# Output of a DFT surrogate for possibly hypothetical materials (not first-principles results)

ML-r2SCAN+rVV10 gives Fm-3m Pt(111) on Fm-3m TbN(100) a smallest cross-interface atomic separation of 2.2 Å.
ML-r2SCAN+rVV10 predicts that orthorhombic NdRhO<sub>3</sub>(100) on a cubic K<sub>2</sub>S(110) substrate has a smallest cross-interface atomic separation of 2.4 Å.